Estimates, from a fitted model

Each compound, then its ML-estimated heat of formation [eV/at.]
CH4Ga(SO4)2 -1.29
RuMn -0.09
Tm4NiS7 -1.97
Co10Ti7 -0.34
Zr2N -1.41
Zr2Lu -0.08
Sc2Si -0.80
GaH2 0.05
ScIO -2.81
TeSO5 (space group Pbcm) -1.29
Co2O3 -1.27
Rb2H2Cl6 (space group I4/m) -1.27
HgSb2F8 -2.14
TeMoO6 (space group P21/c) -1.48
Au4TlCsO8 -0.55
Cd2N6 0.53
FeSeO3 -1.21
AgLiO -1.09
CaSmCClO4 -2.84
MoMn2 -0.05
dititanium monoxide -1.96
Se2C (space group Fm-3m) 0.59
SnFeK2Se4 -0.86
Sn3Gd4O12 -3.00
Fe2B3F15 -2.82
VGa3 (space group I4/mmm) -0.18
DyPBr6 -1.23
ScAlW3Se3S6 -1.00
K0.98Na0.02BrO3 -0.75
Ga6Pr -0.38
SiPt3 -0.59
SnSb2O7 -1.65